Machine-learning estimates for real and hypothetical materials (not simulated directly)

| compound | symmetry | functional | static ε_r |
|---|---|---|---|
| monoclinic MnCr5W6O25 | C2/c, No. 15 | ML-r2SCAN+U and HSE06 | 17.6 |
| SrZr4O9 | C2/m | ML-r²SCAN | 20.5 |
| monoclinic AgMnO4 | C2/m, No. 12 | ML-r²SCAN | 9.7 |
| CdCl2 | Pa-3 | ML-r2SCAN and r2SCAN+rVV10 | 9.3 |
| orthorhombic MgFeAlO4 | Imma, No. 74 | ML-r2SCAN, with HSE06's ε∞ | 11.2 |
| monoclinic Ga4PtSeS6 | P2_1/c, No. 14 | ML-r2SCAN and r2SCAN+rVV10 | 8.2 |
| orthorhombic NiPdPt2O6 | Cmmm, No. 65 | ML-r2SCAN+U and HSE06 | 10.7 |
| monoclinic LaO3 | C2, No. 5 | ML-r2SCANh | 15.6 |
| UH4B8O6 | P-1 | ML-r2SCAN and r2SCAN+rVV10 | 6.00 |
| trigonal YSc3Mn2Ge4S18 | P3m1, No. 156 | ML-r2SCAN+rVV10 and HSE06 | 13.0 |
| monoclinic SrSbO2I | C2/c, No. 15 | ML-r²SCAN | 10.9 |
| FeV2O6 | P42nm | ML-PBEsol+U | 93 |
| WSnO4 | I41/amd | ML-r2SCAN and HSE06 | 42.7 |
| triclinic Be6GeAs6O23 | P-1, No. 2 | ML-r²SCAN | 7.0 |
| ScWN3 | R3c | ML-r²SCAN | 63.9 |
| Na2MgGeTe4 | I-4 | ML-HSE06 | 8.7 |
| triclinic SrLaSnSbO7 | P-1, No. 2 | ML-r²SCAN | 16.3 |
| triclinic Cr2Zr2O7 | P-1, No. 2 | ML-HSEsol | 16.3 |
| rhombohedral Zn7Ni8SnO16 | R-3m, No. 166 | ML-r2SCAN+U and HSE06 | 19.7 |
| Sr6Mg7F26 | Pba2 | ML-r²SCAN | 8.7 |
| orthorhombic Ca3Mg2NiO6 | Pbam, No. 55 | ML-PBEsol+U | 14.6 |
| Ba2InF7 | C2/c | ML-r²SCAN | 10.1 |
| Zn4OI6 | P63mc | ML-r2SCAN and r2SCAN+rVV10 | 7.4 |
| Be3GaF9 | Cmcm | ML-r²SCAN | 4.04 |